Q: What does ML-r2SCAN+rVV10 give for monolayer ZrS3 on Mo(111)?
A: The unrelaxed work of separation W_sep is 5.17 J/m².

Q: What does ML-r2SCAN+rVV10 give for monolayer WSSe (S side down) on AuIn2(111)?
A: The unrelaxed work of separation W_sep is 0.42 J/m².

Task: estimate the ML-r2SCAN+rVV10 result for ML SnS supported on VS2.
Answer: unrelaxed work of separation W_sep 0.40 J/m²

Q: What does ML-r2SCAN+rVV10 give for monolayer InSe on NiTe2?
A: The unrelaxed work of separation W_sep is 0.27 J/m².

Q: What does ML-r2SCAN+rVV10 give for ML SnSe2 supported on PtTe?
A: The unrelaxed work of separation W_sep is 0.31 J/m².

Q: What does ML-r2SCAN+rVV10 give for monolayer GaSe on PtTe?
A: The unrelaxed work of separation W_sep is 0.28 J/m².

Q: What does ML-r2SCAN+rVV10 give for ML Bi2Se3 supported on Au(111)?
A: The unrelaxed work of separation W_sep is 0.64 J/m².

Task: estimate the ML-r2SCAN+rVV10 result for ML SnSe supported on AuIn2(111).
Answer: unrelaxed work of separation W_sep 0.64 J/m²

Q: What does ML-r2SCAN+rVV10 give for monolayer BiOBr on PtTe2?
A: The unrelaxed work of separation W_sep is 0.22 J/m².

Task: estimate the ML-r2SCAN+rVV10 result for ML PbI2 supported on Os(10-10).
Answer: unrelaxed work of separation W_sep 0.85 J/m²

Task: estimate the ML-r2SCAN+rVV10 result for monolayer PtS2 on Ag(110).
Answer: unrelaxed work of separation W_sep 0.93 J/m²

Task: estimate the ML-r2SCAN+rVV10 result for ML BiOBr supported on In(101).
Answer: unrelaxed work of separation W_sep 0.31 J/m²